monoclinic O22Se4Sr4Ti5 (space group C2/m, #12), (11-1) surface plane, from the bulk band edges
functional: ML-r2SCAN
ionisation energy: 6.51 eV